Approximate values from a learned model (not first-principles results).

| compound | theory | specific interfacial energy [J/m²] |
|---|---|---|
| PtTe deposited on InGaP<sub>2</sub>(110) | ML-r2SCAN | 0.42 |
| Re<sub>2</sub>P deposited on Si(110), with segregated S | ML-r2SCAN | 0.95 |
| LaSi2 on AlGaAs2(110) | ML-r2SCAN | 0.01 |
| NbSi2 on InAlAs2(001) | ML-r2SCAN | 1.48 |
| Ca deposited on AlGaN<sub>2</sub>(000-1) | ML-r2SCAN | -0.05 |
| Hf<sub>2</sub>Si deposited on β-Ga<sub>2</sub>O<sub>3</sub>(010) | ML-r2SCAN | -1.53 |
| MnSi deposited on InP(110) | ML-r2SCAN | 2.03 |
| Yb deposited on diamond(001) | ML-r2SCAN | 2.84 |
| VPd<sub>2</sub> deposited on α-Ga<sub>2</sub>O<sub>3</sub>(0001) | ML-r2SCAN | 1.15 |
| NiAs2 on CdSe(000-1) | ML-r2SCAN | 0.97 |
| InBi deposited on O-terminated diamond(001) | ML-r2SCAN | -1.89 |
| Pt3In on Ge(111) | ML-r2SCAN | -0.25 |